Predictions of a model fitted to DFT for materials that may not exist

When N incorporated on the S sublattice (NS) in barium trisulfide (space group P-42_1m, #113) is calculated with ML-HSE06 hybrid DFT (remark: further charges may be stable), the trap level Et − Ev (0/-) is 1.73 eV. When Cr incorporated on the Al sublattice (CrAl) in Sr2AlGeAs (space group P2_1/m, #11) is calculated with ML-HSE06 hybrid DFT (remark: further charges may be stable), the trap level Et − Ev (0/-) is 0.30 eV. We ran ML-r²SCAN with HSE06 band edges on Al on Ge's site in Be2GeSiAs4 (space group I-4) (remark: further charges may be stable) and found that its trap level Et − Ev (0/-) is 0.03 eV. When As vacancy in Cs3AlAsP8 (space group C2/m) is calculated with ML-DD-RSH-CAM (remark: further charges may be stable), the trap level Et − Ev (0/-) is 1.58 eV. When Ba incorporated on the Sr sublattice (BaSr) in Sr6ZrO8 (space group Fm-3m, #225) is calculated with ML-r²SCAN with HSE06 band edges (remark: further charges may be stable), the trap level Et − Ev (0/-) is 5.32 eV. When a Ca vacancy (VCa) in CaMg5Bi4 (space group P-3m1, #164) is calculated with ML-HSE06 hybrid DFT (remark: further charges may be stable), the trap level Et − Ev (0/-) is 0.00 eV. We ran ML-DD-RSH-CAM on Sb incorporated on the S sublattice (SbS) in palladium thiophosphate (space group P-3m1, #164) (remark: further charges may be stable) and found that its trap level Et − Ev (0/-) is 1.79 eV. When Er incorporated on the Zr sublattice (ErZr) in Hf7ZrO16 (space group P1, #1) is calculated with ML-r²SCAN with HSE06 band edges (remark: further charges may be stable; 4f levels left out), the trap level Et − Ev (0/-) is 0.78 eV. We ran ML-r²SCAN+rVV10 with HSE06 band edges on Sn incorporated on the Cd sublattice (SnCd) in Cd4Se3S (space group P23, #195) (remark: further charges may be stable) and found that its trap level Et − Ev (0/-) is 2.04 eV. When a H interstitial (H_i) in bismuth tetratitanate (space group C2/c, #15) is calculated with ML-DD-RSH-CAM (remark: further charges may be stable), the trap level Et − Ev (0/-) is 4.19 eV. We ran ML-r²SCAN+rVV10 with HSE06 band edges on N incorporated on the Ge sublattice (NGe) in Ga4GeSb2Te (space group I-42m, #121) (remark: further charges may be stable) and found that its trap level Et − Ev (0/-) is 0.63 eV. We ran ML-HSE06 hybrid DFT on antisite Cd on the Hf sublattice (CdHf) in Cd2Hf3O8 (space group P6_3mc, #186) (remark: further charges may be stable) and found that its trap level Et − Ev (0/-) is 0.84 eV. When antisite Ta on the Ca sublattice (TaCa) in calcium metatantalate (space group Amm2, #38) is calculated with ML-DD-RSH-CAM (remark: further charges may be stable), the trap level Et − Ev (0/-) is 4.93 eV. When C incorporated on the P sublattice (CP) in CuAl3P2Se2 (space group P-4m2, #115) is calculated with ML-HSE06 hybrid DFT (remark: further charges may be stable), the trap level Et − Ev (0/-) is 0.11 eV. When Fe incorporated on the Al sublattice (FeAl) in rock-salt aluminium nitride is calculated with ML-r²SCAN with HSE06 band edges (remark: further charges may be stable), the trap level Et − Ev (0/-) is 2.71 eV. We ran ML-HSE06 hybrid DFT on Li incorporated on the Zn sublattice (LiZn) in PbZn7(O2)8 (space group R-3, #148) (remark: further charges may be stable) and found that its trap level Et − Ev (0/-) is 0.41 eV. When C incorporated on the As sublattice (CAs) in ZnSnAsP (space group I2_12_12_1, #24) is calculated with ML-r²SCAN with HSE06 band edges (remark: further charges may be stable), the trap level Et − Ev (0/-) is 0.01 eV. We ran ML-HSE06 hybrid DFT on a Lu self-interstitial (Lu_i) in Lu2GeO5 (space group C2/c, #15) (remark: further charges may be stable) and found that its trap level Et − Ev (0/-) is 4.95 eV. We ran ML-r²SCAN with HSE06 band edges on Sn incorporated on the Tl sublattice (SnTl) in thallous formate (space group Pnna, #52) (remark: further charges may be stable) and found that its trap level Et − Ev (0/-) is 3.27 eV. When Sn on As's site in As2Te3 (space group C2/m) is calculated with ML-DD-RSH-CAM (remark: further charges may be stable), the trap level Et − Ev (0/-) is 0.37 eV. When Li incorporated on the Mg sublattice (LiMg) in CaMg2Bi2 (space group P-3m1, #164) is calculated with ML-r²SCAN+rVV10 with HSE06 band edges (remark: further charges may be stable), the trap level Et − Ev (0/-) is 0.01 eV. When a K vacancy (VK) in K2FeP2S6 (space group P2_1/c, #14) is calculated with ML-r²SCAN with HSE06 band edges (remark: further charges may be stable), the trap level Et − Ev (0/-) is 1.00 eV. We ran ML-HSE06 hybrid DFT on Ir incorporated on the Zn sublattice (IrZn) in Zn4TeSe3 (space group R3m, #160) (remark: further charges may be stable) and found that its trap level Et − Ev (0/-) is 1.01 eV. When vanadium incorporated on the Rh sublattice in RhIrTaO6 (space group P4_2nm, #102) is calculated with ML-HSE06 hybrid DFT (remark: further charges may be stable), the trap level Et − Ev (0/-) is 1.47 eV.